Neither calculated nor measured, every value below is a machine-learned model's estimate of what the named method would find. Some random noise has been added.

For Zn occupying one Ge site at the plane of contact between VGe2 (CrSi2 type) and Ge(110) (remark: an idealized interface), the estimated r2SCAN interface segregation energy (referenced to the dopant inside the semiconductor, negative if the best interface site attracts it) is -0.6 eV.
This section concerns In on a host lattice site at the interface of Si(110) with an overlayer of Al (remark: an idealized interface), whose segregation energy (dopant energy at the best interface site minus that inside the semiconductor) in estimated r2SCAN is -1.2 eV.
Next is an interface holding Cl at 3.7 atoms per nm² between Cd(0001) and HfC(001) (rock salt structure) (remark: this method has passed no lab check, and failed one on pairs that react), where estimated r2SCAN+rVV10 puts the relaxed separation work (lower of the values for leaving the impurity on the film or on the substrate) at about 1.2 J/m2.
When one Pd atom in an interstitial position paired with Sc substituting for Cd at nearest-neighbour distance in zinc-blende CdTe (remark: all defects neutral) is treated with estimated HSE06, the defect-defect binding energy is about 1.3 eV.
The relaxed separation work obtained with estimated r2SCAN+rVV10 for rock salt-type TiN(001) coated with Cu(001), with 5.0 atoms/nm² of Cl at the boundary (remark: this method has passed no lab check, and failed one on pairs that react) is 0.89 J/m².
The estimated HSE06 functional places the neutral-pair binding energy for an interstitial Cr atom directly beside interstitial vanadium in Ge at 2.17 eV.
The entry for one Zn atom in place of a host Si atom at the Si(111) face beneath a layer of Pt2Ga3 (relaxed from COD 7221119) (remark: an idealized interface) records the estimated r2SCAN interfacial segregation energy as -2.0 eV.
Within estimated HSE06, the association energy (energy released on pairing, with all species neutral) for InGaAs2 with S substituting for As sitting right next to one Pt atom in place of a host Ga atom comes to 0.3 eV.
If you need the attachment energy (one extra neutral interstitial joining a neutral cluster, positive if bound) for germanium containing an interstitial N atom attached to the vacancy-dopant cluster Zn4V, estimated HSE06 gives 3.4 eV.
For reference, the estimated r2SCAN energy of segregation (dopant at the optimal interface site minus dopant in the semiconductor) for the ZrGe2 (C49)/Ge(001) heterointerface hosting As on a host lattice site (remark: an idealized interface) is -1.3 eV.
